ML estimates:

Y0.5Bi0.5ScO3/Ba0.5Sr0.5Zr0.25Ti0.75O3 heterojunction on a (001) GdScO3 substrate by an ML model of a dielectric-dependent hybrid + SOC (remark: this method failed a lab check) → conduction band step from Y0.5Bi0.5ScO3 to Ba0.5Sr0.5Zr0.25Ti0.75O3 -1.58 eV
K0.5Ag0.5TaO3/NaTaO3 on K0.5Ag0.5TaO3(001) by an ML model of a dielectric-dependent hybrid + SOC (remark: this method failed a lab check) → conduction band step from K0.5Ag0.5TaO3 to NaTaO3 0.26 eV
β-(Al0.75In0.25)2O3/β-AlIn0.25Ga0.75O3 heterojunction on a (010) β-Al0.25Ga1.75O3 substrate by an ML model of a dielectric-dependent hybrid + SOC (remark: this method failed a lab check) → conduction band step from β-Al1.5In0.5O3 to β-AlIn0.25Ga0.75O3 -0.18 eV
NaTaO3/CaZr0.5Ge0.5O3 heterojunction on a (001) BiAlO3 substrate by an ML model of a dielectric-dependent hybrid + SOC (remark: this method failed a lab check) → conduction band step from NaTaO3 to CaZr0.5Ge0.5O3 2.07 eV